Surrogate-model predictions

Q: What does ML-predicted r2SCAN+rVV10 give for the SrHg(100)/K2O(111) interface (remark: this method failed a lab check: work of separation)?
A: The W_sep is 0.5 J m-2.

Task: estimate the ML-predicted r2SCAN+rVV10 result for Pnnm PtO2(100) on Fm-3m CsH(100).
Answer: W_sep 1.5 J m-2

Task: estimate the ML-predicted r2SCAN+rVV10 result for the LuIr2(111)/Zr2N2S(0001) interface (remark: this method failed a lab check: work of separation).
Answer: W_sep 2.4 J m-2

Q: What does ML-predicted r2SCAN+rVV10 give for the K2UO4(001)/BaMg2As2(10-11) interface?
A: The W_sep is 0.7 J m-2.

Q: What does ML-predicted r2SCAN+rVV10 give for the cubic CdSe(110)/SrMoO4(112) interface?
A: The W_sep is 0.4 J m-2.

Q: What does ML-predicted r2SCAN+rVV10 give for the Pt(100)/PrNbO4(22-1) interface (remark: this method failed a lab check: work of separation)?
A: The W_sep is 1.5 J m-2.

Q: What does ML-predicted r2SCAN+rVV10 give for the ThN(111)/Nb2C(201) interface?
A: The W_sep is 3.4 J m-2.

Task: estimate the ML-predicted r2SCAN+rVV10 result for the CaPdF6(01-12)/ZnAl2O4(111) interface.
Answer: W_sep 1.9 J m-2

Q: What does ML-predicted r2SCAN+rVV10 give for Pm-3m LaZn(100) on P-4m2 HgCdTe2(100) [zincblende (110)] (remark: this method failed a lab check: work of separation)?
A: The W_sep is 2.1 J m-2.

Q: What does ML-predicted r2SCAN+rVV10 give for the Ni(111)/ZnTe(111)B interface (remark: this method failed a lab check: work of separation)?
A: The W_sep is 1.8 J m-2.

Task: estimate the ML-predicted r2SCAN+rVV10 result for the PaN(111)/PtIn2(111) interface.
Answer: W_sep 2.5 J m-2

Task: estimate the ML-predicted r2SCAN+rVV10 result for the HfSi(210)/InPO4(011) interface (remark: this method failed a lab check: work of separation).
Answer: W_sep 1.8 J m-2

Task: estimate the ML-predicted r2SCAN+rVV10 result for the Mo(111)/AlB2(0001) interface.
Answer: W_sep 4.3 J m-2

Task: estimate the ML-predicted r2SCAN+rVV10 result for the NaErS2(0001)/SrMg2As2(0001) interface.
Answer: W_sep 0.6 J m-2

Q: What does ML-predicted r2SCAN+rVV10 give for the TmIn3(111)/MoP(0001) interface?
A: The W_sep is 3.6 J m-2.

Task: estimate the ML-predicted r2SCAN+rVV10 result for P42/ncm AuBr(001) on I4/mmm Na4OI2(001).
Answer: W_sep 0.2 J m-2